Q: What does ML-r2SCAN meta-GGA give for amorphous Al₂O₃/Sc₂O₃-doped SiO₂ (7.1 mol% Al₂O₃ and 2.2 mol% Sc₂O₃) (remark: a learned potential made the glass)?
A: The formation energy E_f is -3.0 eV per atom.

Q: What does ML-r2SCAN+D3 give for amorphous Si32Ge6S39Se23 (remark: a learned potential made the glass)?
A: The formation energy E_f is -0.5 eV per atom.

Q: What does ML-r2SCAN meta-GGA give for amorphous Si₀.₉₃Sc₀.₀₇OxNy (N/(N+O) = 0.09) (remark: a learned potential made the glass)?
A: The formation energy E_f is -2.7 eV per atom.

Task: estimate the ML-r2SCAN meta-GGA result for amorphous MgO-Al₂O₃-SiO₂-Y₂O₃ (23.4 mol% Al₂O₃, 21.5 mol% SiO₂ and 3.2 mol% Y₂O₃, balance MgO) (remark: a learned potential made the glass).
Answer: formation energy E_f -3.0 eV per atom

Task: estimate the ML-r2SCAN+D3 result for amorphous Se₆₂Si₂₁As₁₇ (remark: a learned potential made the glass).
Answer: formation energy E_f -0.3 eV per atom

Q: What does ML-r2SCAN meta-GGA give for amorphous Sb60Sr22Ta18 oxide (remark: a learned potential made the glass)?
A: The formation energy E_f is -2.3 eV per atom.

Task: estimate the ML-r2SCAN meta-GGA result for amorphous Y₂O₃-SiO₂-TiO₂ (37.9 mol% Y₂O₃ and 6.9 mol% TiO₂, balance SiO₂) (remark: a learned potential made the glass).
Answer: formation energy E_f -3.4 eV per atom

Q: What does ML-r2SCAN+D3 give for amorphous S₄₅Si₂₅Ga₁₃Ge₁₁Se₆ (remark: a learned potential made the glass)?
A: The formation energy E_f is -0.4 eV per atom.

Task: estimate the ML-r2SCAN meta-GGA result for amorphous Sc₂O₃/Al₂O₃-doped SiO₂ (17.5 mol% Sc₂O₃ and 3 mol% Al₂O₃) (remark: a learned potential made the glass).
Answer: formation energy E_f -3.1 eV per atom

Task: estimate the ML-r2SCAN+D3 result for amorphous Ge25Si22S44Se9 (remark: a learned potential made the glass).
Answer: formation energy E_f -0.3 eV per atom

Task: estimate the ML-r2SCAN meta-GGA result for amorphous Ta54Si46 oxide (remark: a learned potential made the glass).
Answer: formation energy E_f -2.9 eV per atom

Task: estimate the ML-r2SCAN meta-GGA result for amorphous S95Al5 oxynitride with 31% N (remark: a learned potential made the glass).
Answer: formation energy E_f -1.5 eV per atom

Task: estimate the ML-r2SCAN+D3 result for amorphous S₄₈Ge₂₃Te₂₁As₈ (remark: a learned potential made the glass).
Answer: formation energy E_f -0.1 eV per atom

Q: What does ML-r2SCAN meta-GGA give for amorphous Si₀.₆₅Al₀.₃₅OxNy (N/(N+O) = 0.36) (remark: a learned potential made the glass)?
A: The formation energy E_f is -2.2 eV per atom.

Q: What does ML-r2SCAN+D3 give for amorphous As24Si8Se48Te20 (remark: a learned potential made the glass)?
A: The formation energy E_f is -0.1 eV per atom.

Task: estimate the ML-r2SCAN meta-GGA result for amorphous As38Al34Y28 oxide (remark: a learned potential made the glass).
Answer: formation energy E_f -2.9 eV per atom